ML-r2SCAN+rVV10 gives Li3P (0001) with a CrI3 (0001) overlayer (remark: this method failed a lab check) a work of interfacial separation of 0.45 J/m^2.
ML-r2SCAN+rVV10 predicts that a Ga (010)/Sr-terminated SrZrO3 (101) stack (remark: this method failed a lab check) has a work of separation (WoS) of 1.11 J/m^2.
ML-HSE06 gives nitrogen replacing oxygen (N_O) in NbBaSbO6 in P-31c (remark: further charges may be stable) a (0/1+) level relative to the valence band maximum of 1.87 eV.
ML-r2SCAN+rVV10 with HSE06 band edges predicts that 1L WSe2 contacted by Ag (111) (remark: this method failed a lab check) has an Ec − EF at the interface of 0.53 eV.